Surrogate-model predictions

Calculations on F-43m AlAs(100) on I-42d ZnGeAs2(100) with ML-predicted r2SCAN+rVV10 yield a W_sep of 2.57 J m⁻².
Calculations on Ru(0001) on WSi2(101) (molybdenum disilicide structure) with ML-predicted r2SCAN+rVV10 (remark: this method has passed no lab check, and failed one on pairs that react) yield a W_sep of 4.6 J m⁻².
With ML-predicted r2SCAN+rVV10, we obtain for Fm-3m CoO(100) on Pna21 ZnCl2(100) a W_sep of 0.79 J m⁻².
Calculations on dysprosium dihydride (110) on a bismuth iridate (110) substrate with ML-predicted r2SCAN+rVV10 yield a W_sep of 3.83 J m⁻².
Calculations on P-1 In4Sn3O12(100) on I-42d CuAlS2(110) with ML-predicted r2SCAN+rVV10 yield a W_sep of 1.02 J m⁻².
Calculations on P4/mmm TiAl(110) on Immm Sr2PdO3(001) with ML-predicted r2SCAN+rVV10 (remark: this method failed a lab check: work of separation) yield a W_sep of 1.73 J m⁻².
Calculations on Pm-3m RuAl(110) on Fd-3m MgCu2(100) with ML-predicted r2SCAN+rVV10 yield a W_sep of 3.22 J m⁻².
With ML-predicted r2SCAN+rVV10, we obtain for aluminum(111) on a tantalum digermanide (10-10) substrate a W_sep of 2.51 J m⁻².
With ML-predicted r2SCAN+rVV10, we obtain for tungsten carbide (10-10) on a zinc indium selenide (100) substrate (remark: this method failed a lab check: work of separation) a W_sep of 0.78 J m⁻².
With ML-predicted r2SCAN+rVV10, we obtain for CoPt(100) on an YGe₃(021) substrate a W_sep of 3.47 J m⁻².
Calculations on silver metasilicate (011) on an indium monosulfide (010) substrate with ML-predicted r2SCAN+rVV10 yield a W_sep of 1.27 J m⁻².
Calculations on cubic zinc sulfide (111)A on a barium fluoride (111) substrate with ML-predicted r2SCAN+rVV10 yield a W_sep of 0.54 J m⁻².
Calculations on rhodium(001) in contact with rhombohedral MoB2-structured molybdenum diboride (01−12) with ML-predicted r2SCAN+rVV10 (remark: this method has passed no lab check, and failed one on pairs that react) yield a W_sep of 4.84 J m⁻².
With ML-predicted r2SCAN+rVV10, we obtain for CoPt(001) on a titanium monosilicide (210) substrate a W_sep of 4.17 J m⁻².
Calculations on iridium oxide (100) on a magnesium fluoride (100) substrate with ML-predicted r2SCAN+rVV10 (remark: this method failed a lab check: work of separation) yield a W_sep of 2.67 J m⁻².
With ML-predicted r2SCAN+rVV10, we obtain for dicobalt boride (101) on a pentatungsten trisilicide (100) substrate a W_sep of 3.14 J m⁻².
With ML-predicted r2SCAN+rVV10, we obtain for Fd-3m Si(100) on P4/nmm LaCuOS(102) a W_sep of 1.34 J m⁻².
Calculations on iridium(001) in contact with Ta-terminated tantalum nitride (10−11) (tungsten carbide type) with ML-predicted r2SCAN+rVV10 (remark: this method has passed no lab check, and failed one on pairs that react) yield a W_sep of 5.92 J m⁻².
Calculations on dimolybdenum boride (211) on a tantalum(110) substrate with ML-predicted r2SCAN+rVV10 yield a W_sep of 5.71 J m⁻².
Calculations on Pm-3n V3Ge(100) on Pnma GeSe(100) with ML-predicted r2SCAN+rVV10 (remark: this method failed a lab check: work of separation) yield a W_sep of 2.08 J m⁻².
With ML-predicted r2SCAN+rVV10, we obtain for Fm-3m LaSe(100) on P4/nmm HfSiS(001) a W_sep of 0.97 J m⁻².
Calculations on Pmmn CuTe(001) on Cmc21 MoP2(010) with ML-predicted r2SCAN+rVV10 yield a W_sep of 0.34 J m⁻².
With ML-predicted r2SCAN+rVV10, we obtain for calcium fluoride (111) on a KLaO₂(0001) substrate a W_sep of 0.26 J m⁻².
Calculations on boron arsenate (100) on a calcium bromide (100) substrate with ML-predicted r2SCAN+rVV10 yield a W_sep of 0.67 J m⁻².